Machine-learning estimates, not calculations

ML-estimated HSE06 run on 4H-SiC, Liᵢ–Ge_Si center finished: complex binding energy (> 0 is attractive) for Fermi energy at the valence band edge = 0.12 eV
ML-estimated HSE06 run on BN in F4̄3m, interstitial vanadium atom neighboring an interstitial vanadium atom finished: complex binding energy (> 0 is attractive) for vanadiumᵢ⁺ + vanadiumᵢ⁺ ⇌ (vanadiumᵢ-vanadiumᵢ)²⁺ = 1.23 eV
estimated HSE06 run on hafnon (HfSiO₄), Sc_Si–N_O center finished: complex binding energy (> 0 is attractive) for N_O²⁺ + Sc_Si⁻ ⇌ (N_O-Sc_Si)⁺ = 1.69 eV
surrogate HSE06 run on ZnGaInO₄ in P2/m, Hf_Ga–Cd_Ga center, alloy with ordered site occupancy finished: complex binding energy (> 0 is attractive) for Cd_Ga⁻ + Hf_Ga⁺ ⇌ (Cd_Ga-Hf_Ga)⁰ = 0.51 eV
ML-predicted HSE06 run on GaN, Se_N–Mg_Ga center finished: complex binding energy (> 0 is attractive) for Fermi energy at the valence band edge = 0.49 eV
ML-estimated HSE06 run on monoclinic HfO₂, Lu_Hf–Al_Hf center finished: complex binding energy (> 0 is attractive) for Al_Hf⁻ + Lu_Hf⁻ ⇌ (Al_Hf-Lu_Hf)²⁻ = -0.01 eV
ML-predicted HSE06 run on alpha-Al₂O₃, P_Al–Ge_Al center finished: complex binding energy (> 0 is attractive) for Ge_Al⁺ + P_Al⁰ ⇌ (Ge_Al-P_Al)⁺ = 0.52 eV
surrogate HSE06 run on HfZrO4 in Pc, vacancy of Zr next to interstitial Mn, an ordered alloy finished: complex binding energy (> 0 is attractive) for V_Zr⁻ + Mnᵢ⁴⁺ ⇌ (V_Zr-Mnᵢ)³⁺ = 4.56 eV